These notes report only estimates from a machine-learned model of what the named methods would give, not calculations or measurements. Some random noise has been added.

We consider the cobalt(0001)/SrO-ended strontium titanate (001) (cubic perovskite structure) interface with zirconium at an areal density of 4.0 nm^-2 (remark: this method failed a lab check: a work of adhesion's change between two substrates), for which the ML-predicted r²SCAN+rVV10 relaxed work of separation (impurity left on the energetically preferred surface) is about 1.05 J/m².
Evaluating the pair binding energy (> 0 is attractive) for neutral pair from neutral constituents for N on O's site next to Sb on La's site in rhombohedral LaAlO3 (R-3c) with ML-predicted HSE06 gives 3.54 eV.
Question: For a vacancy decorated with three S and one Sn on adjacent substitutional sites in Ge (remark: all defects neutral), what is the total vacancy-dopant binding energy in ML-predicted HSE06? Answer: about 7.10 eV.
For the minimum segregation energy (interface minus semiconductor interior, at the most favourable site) for the Ni_i defect placed at the rhodium dioxide-on-SiGe(001) interface (remark: an idealized interface), the ML-predicted r2SCAN value is about -1.4 eV.
For the relaxed adhesion energy (work per area to split the interface, minimized over which surface keeps the impurity) of a film of CuAu(101) on tantalum monoboride (111) (CrB structure) with 3.1 atoms/nm² of hydrogen at the interface (remark: this method has passed no lab check, and failed one on pairs that react), ML-predicted r²SCAN+rVV10 yields 2.6 J/m².
Based on ML-predicted r²SCAN+rVV10, the relaxed work of separation (impurity left on the energetically preferred surface) for titanium nitride (001) deposited over 1/2 ML of hydrogen on divanadium carbide (110) (ζ-Fe2N structure) (remark: this method has passed no lab check, and failed one on pairs that react) is estimated at 1.91 J/m².
